Estimated by a model fitted to DFT

crystal, functional, separation work [J/m^2]
R-3 CaSnO3(01-12) on P212121 BaSiO3(001), ML-r²SCAN+rVV10, 1